Calculated results with some random noise added

According to approximate DFT-HSE06, the La–Cu complex (La_Hf–Cu_i) in monoclinic hafnium oxide (No. 14) has a transition level (0/2-) above Ev of 4.81 eV.